GeS$_{7}$O$_{2}$ (Cc)
functional: ML-GW (G₀W₀@r2SCAN)
estimated band gap: 4.16 eV

Be$_{3}$MgY$_{16}$Se$_{28}$ (P4mm)
functional: ML-HSE06
estimated band gap: 1.30 eV

CoZrBa$_{4}$CO$_{10}$ (C2/m)
functional: ML-HSE06
estimated band gap: 2.34 eV

Ru$_{2}$SiO$_{6}$ (P4$_{2}$/mnm)
functional: ML-GW (G₀W₀@r2SCAN)
estimated band gap: 1.03 eV

C16H18Au2Cl2S2 (P21/c)
functional: ML-HSE06
estimated band gap: 3.96 eV

Ga$_{2}$Ge$_{3}$Mo$_{3}$S$_{6}$ (P2$_{1}$/c)
functional: ML-HSE06
estimated band gap: 0.64 eV

Zn$_{2}$CuTe$_{14}$Mo$_{5}$Au$_{3}$ (R$\bar{3}$m)
functional: ML-HSE06
estimated band gap: 0.47 eV

Ge$_{2}$SiN$_{4}$ (Fd$\bar{3}$m)
functional: ML-HSE06
estimated band gap: 3.92 eV

C$_{7}$H$_{10}$BrNO$_{4}$S (P$\bar{1}$)
functional: ML-HSE06
estimated band gap: 4.88 eV

CdHg$_{7}$Tl$_{16}$I$_{8}$Br$_{24}$ (Cm)
functional: ML-HSE06
estimated band gap: 2.74 eV

K2HgGeSe3S (Cm)
functional: ML-HSE06+D3
estimated band gap: 2.34 eV

Pd$_{3}$Ir (P2$_{1}$/m)
functional: ML-HSE06
estimated band gap: 0.00 eV